Calculated results with some random noise added

{"compound": "HfO2", "space_group": "Pca21, no. 29", "system": "Ti_Hf-V_O associate", "method": "approximate hybrid DFT (HSE06)", "E(4−/2−) - E_VBM [eV]": 5.65}